{"formula": "Mn2Nd2O7", "sg": "Fd-3m", "xc": "ML-DFT (r2SCAN)", "electron effective mass [m_e]": 0.84}
{"formula": "PuS8Th3", "sg": "I4/mmm", "xc": "ML-DFT (r2SCAN)", "electron effective mass [m_e]": 10.9}